| Crystal | Space group | Case | Functional | Remark | Result |
|---|---|---|---|---|---|
| (1 1 1) Pd₃Ta₃Os₈In₂ surface | Pm3̄m, #221 | - | ML-r²SCAN+rVV10 | - | surface energy 2.80 J/m² |
| CaZr(PO₄)₂ | P1̄, #2 | O vacancy (V_O), Δμ at the growth limit of lowest defect ΔHf | ML-r²SCAN with HSE06 band edges | further charges may be stable | formation energy with Fermi level in mid gap 1.19 eV |